Predictions of a model fitted to DFT for known or invented materials:

[ML-HSE06] Cs2PdTe2 (space group Pmmn), palladium monovacancy (VPd) (remark: further charges may be stable): (0/-1) charge transition level above the VBM = 0.74 eV